Output of a DFT surrogate for known or invented materials (not simulated directly).

Hf₃CO₂ (P6₃/mmc, no. 194) by ML-DFT-r2SCAN => E_coh per atom 7.54 eV/atom
CsAgVCl₆ (C2, no. 5) by ML-r2SCAN+rVV10 => spacing between the uppermost valence band and the next one of like spin 0.129 eV
Eu4B4O11F2 (C2/c) by ML-DFT-r2SCAN => vibrational free energy at 50 K 88.1 meV/atom
Ba₆MgIn₂ (C2/m, no. 12) by ML-DFT-r2SCAN => sound velocity vT (shear mode) 1.42 km/s
InSnF₇ (P6₃/mmc, no. 194) by ML-DFT-r2SCAN => electronic polarizability αe 9.0 Å³ per formula unit
Ag₆MoW₂Se₁₂ (P3m1, no. 156) by ML-DFT-r2SCAN => average sound velocity 1.38 km/s
YPtSb(110) on top of MgF₂(100) by ML-r2SCAN+rVV10 with HSE06 band edges => band offset CBM(YPtSb) − CBM(MgF₂) -1.52 eV
TaNi₄C₃ (R3̄m, no. 166) by ML-DFT-r2SCAN => C33 423 GPa